## interface of In₀.₂₅Ga₀.₇₅As with GaAs₀.₅Sb₀.₅, pseudomorphic on Si₀.₇₅Ge₀.₂₅(110)
ML-HSE06+SOC results
estimated second layer's gap: 0.497 eV

## interface of GaAs₀.₈₁₂₅P₀.₁₈₇₅ with Al₀.₈₁₂₅Ga₀.₁₈₇₅As₀.₃₁₂₅P₀.₆₈₇₅, pseudomorphic on GaAs(001)
ML-HSE06+SOC results
estimated second layer's gap: 1.86 eV

## interface of In₀.₉₃₇₅Al₀.₀₆₂₅As₀.₉₃₇₅Sb₀.₀₆₂₅ with Hg₀.₂₅Zn₀.₁₂₅Mg₀.₆₂₅Se, pseudomorphic on InP(001)
ML-HSE06+SOC results
estimated second layer's gap: 2.05 eV

## interface of Zn₀.₉₃₇₅Cd₀.₀₆₂₅Se₀.₆₂₅Te₀.₃₇₅ with AlAs₀.₄₃₇₅Sb₀.₅₆₂₅, pseudomorphic on InP(110)
ML-HSE06+SOC results
estimated second layer's gap: 1.39 eV

## GaAs0.1875Sb0.8125/In0.4375Ga0.5625As on Al0.75Ga0.25Sb(110)
ML-HSE06+SOC results
estimated second layer's gap: 0.186 eV

## interface of Si₀.₀₆₂₅Ge₀.₉₃₇₅ with Si₀.₅₆₂₅Ge₀.₄₃₇₅, pseudomorphic on Si(110)
ML-HSE06+SOC results
estimated second layer's gap: 0.74 eV

## Al0.5625Ga0.4375As0.9375P0.0625/AlP on GaAs(001)
ML-HSE06+SOC results
estimated second layer's gap: 1.89 eV

## interface of In₀.₁₈₇₅Al₀.₁₈₇₅Ga₀.₆₂₅As₀.₅Sb₀.₅ with GaSb, pseudomorphic on In₀.₉₃₇₅Ga₀.₀₆₂₅P(001)
ML-HSE06+SOC results
estimated second layer's gap: 0.65 eV

## interface of In₀.₈₇₅Ga₀.₁₂₅As₀.₈₁₂₅P₀.₁₈₇₅ with Al₀.₆₂₅Ga₀.₃₇₅Sb, pseudomorphic on AlP₀.₄₃₇₅Sb₀.₅₆₂₅(001)
ML-HSE06+SOC results
estimated second layer's gap: 0.92 eV

## interface of Sb with Si₀.₇₁₈₇₅Ge₀.₂₅Sn₀.₀₃₁₂₅, pseudomorphic on Si₀.₇₅Ge₀.₂₅(110)
ML-HSE06+SOC results
estimated second layer's gap: 0.86 eV

## interface of Al₀.₅Ga₀.₅Sb with Zn₀.₀₆₂₅Cd₀.₉₃₇₅Se, pseudomorphic on AlSb(001)
ML-HSE06+SOC results
estimated second layer's gap: 1.30 eV

## interface of In₀.₆₂₅Ga₀.₃₇₅P with Al₀.₈₁₂₅Ga₀.₁₈₇₅As, pseudomorphic on GaAs₀.₇₅P₀.₂₅(001)
ML-HSE06+SOC results
estimated second layer's gap: 1.89 eV